# Predictions of a model fitted to DFT for possibly hypothetical materials (not simulated directly)

ML-r2SCAN+rVV10 with HSE06 band edges predicts that the Cmcm zirconium digermanide (010)/R-3m cesium dichloroiodide (0001) interface, lattice match 2 (remark: this method failed a lab check) has an electron Schottky barrier of 1.54 eV. ML-HSE06 gives F on O's site in TlLuO2 (R-3m) (remark: further charges may be stable) an ε(+/0) − E_v of 1.90 eV.